# Values estimated by a neural network for known or invented materials (not calculations)

When the (100) surface plane of Sb4SnTe7 (Pmn21) is calculated with ML-r²SCAN+rVV10, the ionization potential (IP) is 4.80 eV. When the (111) surface of MnGe2O6 (C2/c) is calculated with ML-r²SCAN+U, the ionization potential (IP) is 7.68 eV. When the (201) surface plane of C17H16O2 (P21) is calculated with ML-r²SCAN+rVV10, the ionization potential (IP) is 5.24 eV. We ran ML-r²SCAN on the (110) surface plane of InPdAgO4 (Imma) and found that its ionization potential (IP) is 5.43 eV. We ran ML-r²SCAN on the (001) surface plane of Be2Ge5N8 (P21/m) and found that its ionization potential (IP) is 5.95 eV. We ran ML-r²SCAN+rVV10 on the (100) surface plane of MoN2 (Fd-3m) and found that its ionization potential (IP) is 5.89 eV. We ran ML-r²SCAN+rVV10 on the (10-11) surface plane of Si21H20C7 (P-3) and found that its ionization potential (IP) is 5.03 eV. We ran ML-r²SCAN on the (011) surface plane of Sn4Ti3Zr2N12 (P-1) and found that its ionization potential (IP) is 5.49 eV. We ran ML-r²SCAN on the (20-1) surface plane of TcV8Sc7O32 (C2) and found that its ionization potential (IP) is 5.65 eV. When the (010) surface plane of LiNaRb2SiO4 (P-1) is calculated with ML-r²SCAN, the ionization potential (IP) is 3.15 eV. When the (100) surface of Mg2(CH2O2N)(BO3) (P21) is calculated with ML-r²SCAN+rVV10, the ionization potential (IP) is 6.64 eV. We ran ML-r²SCAN on the (100) surface of Hf2InHN4 (P21) and found that its ionization potential (IP) is 4.57 eV. When the (110) surface of HfO(NO3)2 (I212121) is calculated with ML-r²SCAN+U+rVV10, the ionization potential (IP) is 8.41 eV. We ran ML-r²SCAN on the (12-1) surface of Ca2LaLuGa2O8 (P21/m) and found that its ionization potential (IP) is 5.70 eV. When the (101) surface plane of LaK6Sb3 (Immm) is calculated with ML-r²SCAN, the ionization potential (IP) is 2.38 eV. We ran ML-r²SCAN on the (111) surface plane of GaTaFe2 (Fm-3m) and found that its ionization potential (IP) is 4.61 eV.